Machine-learning estimates, not calculations

Task: estimate the surrogate hybrid DFT (HSE06) result for the Al-Ga pair (Al_{Si}–Ga_{N}) in β-silicon nitride.
Answer: binding energy (neutral pair from neutral constituents, > 0 is attractive) 2.04 eV

Q: What does ML-predicted hybrid DFT (HSE06) give for the Cu-Li pair (Cu_{i}–Li_{i}) in monoclinic zirconium dioxide?
A: The binding energy (Cu_{i}⁺ + Li_{i}⁺ ⇌ (Cu_{i}–Li_{i})²⁺, > 0 is attractive) is 0.07 eV.

Q: What does ML-predicted hybrid DFT (HSE06) give for the Ge-Sb pair (Ge_{Si}–Sb_{Si}) in zinc-blende Si0.5Ge0.5 (No. 216) (modeled as an ordered alloy)?
A: The binding energy (Ge_{Si}⁰ + Sb_{Si}⁺ ⇌ (Ge_{Si}–Sb_{Si})⁺, > 0 is attractive) is -0.03 eV.

Task: estimate the estimated hybrid DFT (HSE06) result for the Ba-Ge pair (Ba_{In}–Ge_{In}) in indium phosphide.
Answer: binding energy (Ba_{In}⁻ + Ge_{In}⁺ ⇌ (Ba_{In}–Ge_{In})⁰, > 0 is attractive) 0.56 eV

Task: estimate the ML-estimated hybrid DFT (HSE06) result for the F-O pair (F_{Si}–O_{C}) in 4H-silicon carbide (remark: shallow levels aren't counted).
Answer: (-/2-) defect level below the bottom of the conduction band 0.07 eV

Task: estimate the ML-predicted hybrid DFT (HSE06) result for the C-Cd pair (C_{O}–Cd_{Ga}) in monoclinic gallium(III) oxide (remark: shallow levels aren't counted).
Answer: (-/2-) defect level above the top of the valence band 4.1 eV

Q: What does ML-estimated hybrid DFT (HSE06) give for the Li-vacancy pair (Li_{Hf}–V_{O}) in ferroelectric orthorhombic hafnia?
A: The binding energy (Li_{Hf}⁰ + V_{O}²⁺ ⇌ (Li_{Hf}–V_{O})²⁺, > 0 is attractive) is 1.37 eV.

Q: What does ML-hybrid DFT (HSE06) give for a pair made of interstitial Cr and interstitial vanadium in bixbyite indium(III) oxide (No. 206) (remark: shallow levels aren't counted)?
A: The (3+/2+) defect level below the bottom of the conduction band is 0.63 eV.

Task: estimate the surrogate hybrid DFT (HSE06) result for B on Zn's site next to F on S's site in zinc-blende ZnS.
Answer: binding energy (B_{Zn}⁺ + F_{S}⁺ ⇌ (B_{Zn}–F_{S})²⁺, > 0 is attractive) 0.09 eV

Task: estimate the ML-estimated hybrid DFT (HSE06) result for the Ni-Ni pair (Ni_{i}–Ni_{i}) in silicon.
Answer: binding energy (Ni_{i}⁰ + Ni_{i}⁰ ⇌ (Ni_{i}–Ni_{i})⁰, > 0 is attractive) 0.12 eV

Task: estimate the ML-predicted hybrid DFT (HSE06) result for Al on Sc's site next to interstitial vanadium (V, which isn't a vacancy) in cubic Sc2O3 (Ia-3).
Answer: binding energy (Al_{Sc}⁰ + vanadium_{i}³⁺ ⇌ (Al_{Sc}–vanadium_{i})³⁺, > 0 is attractive) 0.76 eV

Q: What does estimated hybrid DFT (HSE06) give for migration of the I interstitial in germanium (q=+1)?
A: The migration barrier is 1.72 eV.

Q: What does surrogate hybrid DFT (HSE06) give for the Cd-Na pair (Cd_{Ga}–Na_{Ga}) in gallium nitride (remark: shallow levels aren't counted)?
A: The (0/-) defect level above the top of the valence band is 0.76 eV.

Q: What does estimated hybrid DFT (HSE06) give for migration of the Ge interstitial in cuprite copper(I) oxide (No. 224) (q=+2)?
A: The migration barrier is 0.61 eV.

Q: What does ML-estimated hybrid DFT (HSE06) give for Ge on Ce's site next to W on Ce's site in cubic CeO2 (remark: shallow levels aren't counted)?
A: The (-/2-) defect level above the top of the valence band is 3.35 eV.

Q: What does surrogate hybrid DFT (HSE06) give for the In-La pair (In_{Al}–La_{Al}) in α-aluminum oxide (No. 167)?
A: The binding energy (EF at the CBM, > 0 is attractive) is 0.55 eV.